Estimates from a network trained on simulations (not calculations)

According to ML-r2SCAN meta-GGA, Pd₃Sr₂GeSi₄ (P4̄m2, no. 115) has an optical dielectric constant (real part, 633 nm) of -6.
According to ML-r2SCAN+rVV10, Y9Ta14Se8S9 (P3) has an optical dielectric constant (real part, 633 nm) of 6.
According to ML-r2SCAN meta-GGA, V6PdN (Pm-3) has an optical dielectric constant (real part, 633 nm) of -8.
According to ML-r2SCAN+rVV10, IrTi₃Se₈ (R3̄m, no. 166) has an optical dielectric constant (real part, 633 nm) of 6.
According to ML-r2SCAN meta-GGA, Mn2Co3Ni3 (Pmmm) has an optical dielectric constant (real part, 633 nm) of 1.
According to ML-r2SCAN meta-GGA, Zn₃PdAl₂ (R3̄m, no. 166) has an optical dielectric constant (real part, 633 nm) of -13.
At the ML-r2SCAN meta-GGA level, Pd₄AgCuZn₂ (P1̄, no. 2) shows an optical dielectric constant (real part, 633 nm) of -7.
According to ML-r2SCAN meta-GGA, In₃Pd₂La₂ (C2/m, no. 12) has an optical dielectric constant (real part, 633 nm) of -6.
At the ML-r2SCAN meta-GGA level, AlZnNiTi (R3m, no. 160) shows an optical dielectric constant (real part, 633 nm) of 5.
At the ML-r2SCAN meta-GGA level, NiPtMgSc (F4̄3m, no. 216) shows an optical dielectric constant (real part, 633 nm) of -6.
At the ML-r2SCAN meta-GGA level, SnCu₂Er₂ (P4/mbm, no. 127) shows an optical dielectric constant (real part, 633 nm) of -1.
According to ML-r2SCAN+rVV10, ZrSc₂Se₆ (C2/m, no. 12) has an optical dielectric constant (real part, 633 nm) of 8.
According to ML-r2SCAN meta-GGA, CoZn₂La₈ (C2/m, no. 12) has an optical dielectric constant (real part, 633 nm) of -10.
At the ML-r2SCAN meta-GGA level, IrLa₂Ge₃ (Fmmm, no. 69) shows an optical dielectric constant (real part, 633 nm) of 6.
According to ML-r2SCAN meta-GGA, Sc₆PdSe₃S₂ (C2/m, no. 12) has an optical dielectric constant (real part, 633 nm) of -4.
According to ML-r2SCAN meta-GGA, Ir₃SnInY₄ (Pnma, no. 62) has an optical dielectric constant (real part, 633 nm) of 2.